Machine-learning estimates, not calculations

{"compound": "Fm-3m Ag(111) on P63/mmc Ti3AlC2(0001)", "method": "estimated r2SCAN+rVV10", "work of separation [J/m²]": 3.3}
{"compound": "Ir4Si5 (001) (P2_1/m) with an AlB2 (0001) (P6/mmm) overlayer", "method": "estimated r2SCAN+rVV10", "work of separation [J/m²]": 3.2}
{"compound": "Ti3Al (0001) (P6_3/mmc) with an YNi2 (111) (Fd-3m) overlayer", "method": "estimated r2SCAN+rVV10", "work of separation [J/m²]": 3.3}
{"compound": "ScPd3 (111) (Pm-3m) with an YPd3 (111) (Pm-3m) overlayer", "method": "estimated r2SCAN+rVV10", "work of separation [J/m²]": 3.7}
{"compound": "RbSmS2 (0001) (R-3m) with a Co (100) (Fm-3m) overlayer", "method": "estimated r2SCAN+rVV10", "remark": "this method failed a lab check: work of separation", "work of separation [J/m²]": 0.3}
{"compound": "PbSe (100) (Fm-3m) with a ZrO2 (001) (P4_2/nmc) overlayer", "method": "estimated r2SCAN+rVV10", "work of separation [J/m²]": 0.5}
{"compound": "Sn(100) on IrO2(101) (rutile structure)", "method": "estimated r2SCAN+rVV10", "remark": "this method has passed no lab check, and failed one on pairs that react", "work of separation [J/m²]": 2.1}
{"compound": "Fm-3m Pt(100) on I4/mmm TaNi2(110)", "method": "estimated r2SCAN+rVV10", "work of separation [J/m²]": 5.4}